Output of a DFT surrogate for materials that may not exist (not simulated directly)

ML-r2SCAN+rVV10 predicts that Ti2AlIn3S10 (I-4m2) has a bulk modulus of 59 GPa. ML-vdW-DF3-opt2 predicts that WSeS (Pnnm, orthorhombic) has a formation energy of -0.69 eV atom⁻¹. ML-r²SCAN gives an isolated Ga solute atom in alpha-Ta a solution energy relative to the elemental solute of -0.40 eV. ML-GGA-PBEsol predicts that Sc2Rh3Ga (R-3m) has a bulk modulus of 169 GPa. ML-r²SCAN predicts that the amorphous HfO2–crystalline Zr3HfN4 interface, with 2 interfacial O atoms per nm² (remark: a learned potential made the glass; this method failed a lab check) has a WF_eff of 3.78 eV. ML-r2SCAN with HSE06 band edges predicts that F incorporated on the O sublattice in aluminum oxide Al2O2 (P63/mmc, hexagonal) (remark: further charges may be stable) has an acceptor ionization energy (-/0) of 2.53 eV. ML-r²SCAN gives the barium strontium lanthanum germanide BaSr7La8Ge8 (P-62m, hexagonal) an estimated E_g of 0.00 eV. an ML model of the study of a defect (r2SCAN+rVV10, against HSE06's band edges) predicts that interstitial Mg in Sc2S3 (Fddd) (remark: further charges may be stable) has a defect formation energy (DFE) with E_F at the center of the band gap, under defect-favoring growth conditions of -1.32 eV. ML-r²SCAN gives Ni7ZnSb2As2 (I4/mmm) an estimated E_g of 0.00 eV. ML-RPBE gives the (100) surface of LaNbO (P-1) a RPBE-calculated hydrogen adsorption energy ΔE_H* of -0.61 eV. ML-r2SCAN with HSE06's shift gives amorphous Al39Sb19Te42 (remark: a learned potential made the glass; this method failed a lab check) an estimated Tauc bandgap E_g of 1.12 eV. ML-r²SCAN gives amorphous SiO2/HfO2 with an oxide layer of 50% Lu and 50% Mg (remark: a learned potential made the glass; this method failed a lab check; the HfO2 is largely crystalline) a threshold voltage shift ΔV_th of -0.292 V.